Surrogate-model predictions

We ran surrogate HSE06 on the V_O-K_i complex in monoclinic HfO2 (remark: shallow levels aren't counted) and found that its +1/0 charge-state transition energy above the VBM is 4.82 eV.